formula	functional	remark	density ρ [g/cc]
Ti0.25As0.24Te0.34Se0.17 glass	ML-r²SCAN+rVV10	a learned potential made the glass	5.01
Ta0.87Al0.13O2.37 glass	ML-r²SCAN+rVV10	a learned potential made the glass	7.07